Machine-learning estimates for real and hypothetical materials (not simulated directly):

With an ML model of the study of a defect (r²SCAN, against HSE06's band edges), we obtain for Rh substituting for Cu in BeCuLiS$_{4}$Sn (No. 82) (remark: further charges may be stable) a defect formation energy E$_{f}$ (E$_{F}$ at midgap, most favorable chemical potentials) of 2.14 eV.
Calculations on Fe substituting for Be in BeO$_{6}$Ta$_{2}$ (No. 136) (under the most favorable growth conditions for the defect) with ML-r²SCAN with HSE06 band edges (remark: further charges may be stable) yield a midgap formation energy of -0.45 eV.
With an ML model of the study of a defect (r²SCAN, against HSE06's band edges), we obtain for an Ag interstitial in GeMgS$_{2}$Te$_{2}$Zn$_{2}$ (No. 5) (remark: further charges may be stable) a defect formation energy E$_{f}$ (E$_{F}$ at midgap, most favorable chemical potentials) of 1.19 eV.
With ML-r²SCAN with HSE06 band edges, we obtain for Sc substituting for Ge in Ca$_{5}$Ge$_{3}$O$_{11}$ (No. 2) (under the most favorable growth conditions for the defect) (remark: further charges may be stable) a midgap formation energy of 1.26 eV.